# Neural-network predictions for real and hypothetical materials (not simulated directly)

tetragonal titanium osmium fluoride (TiOs2F12) [P42/m, #84] | ML-r2SCAN | electron effective mass along [001]: 9.4 m_0
TiFeRuGe [F-43m] | ML-r2SCAN | r2SCAN gap without SOC: 0.36 eV